# Properties predicted by machine learning (not first-principles results)

Task: estimate the ML-r²SCAN result for In3Cu7AgSn4Au (P2/m).
Answer: cohesive energy with spin-orbit coupling 3.28 eV/atom

Task: estimate the ML-r²SCAN result for Cr$_{3}$Y$_{9}$C$_{2}$N$_{8}$ (C2/m, No. 12).
Answer: cohesive energy with spin-orbit coupling 5.99 eV/atom

Task: estimate the ML-r²SCAN result for Pt$_{6}$ZrSc (P4/mmm, No. 123).
Answer: cohesive energy with spin-orbit coupling 6.17 eV/atom

Task: estimate the ML-r²SCAN result for PdCa$_{2}$O$_{4}$ (P4/ncc, No. 130).
Answer: cohesive energy with spin-orbit coupling 4.85 eV/atom

Q: What does ML-r2SCAN+rVV10 give for PdNi$_{2}$FeS$_{8}$ (P-3m1, No. 164)?
A: The cohesive energy with spin-orbit coupling is 3.92 eV/atom.

Q: What does ML-r²SCAN give for Rh$_{2}$Ti$_{9}$ZrN$_{5}$ (P2/m, No. 10)?
A: The cohesive energy with spin-orbit coupling is 6.29 eV/atom.

Q: What does ML-r²SCAN give for AlHf2Ni4Ge2Si2 (Immm)?
A: The cohesive energy with spin-orbit coupling is 5.31 eV/atom.

Task: estimate the ML-r²SCAN result for K$_{2}$OsO$_{2}$Cu$_{4}$ (I4/mmm, No. 139).
Answer: cohesive energy with spin-orbit coupling 3.86 eV/atom

Task: estimate the ML-r²SCAN result for SrRu2AuCu (Imm2).
Answer: cohesive energy with spin-orbit coupling 4.36 eV/atom

Q: What does ML-r²SCAN give for Pt$_{2}$Hf$_{3}$Ba (Pmc2$_{1}$, No. 26)?
A: The cohesive energy with spin-orbit coupling is 5.81 eV/atom.

Q: What does ML-r²SCAN give for Na$_{3}$Ca$_{3}$In$_{3}$Ge$_{2}$Ir$_{4}$ (Pm, No. 6)?
A: The cohesive energy with spin-orbit coupling is 3.67 eV/atom.

Q: What does ML-r²SCAN give for CrSrBaTe$_{3}$ (P-1, No. 2)?
A: The cohesive energy with spin-orbit coupling is 3.65 eV/atom.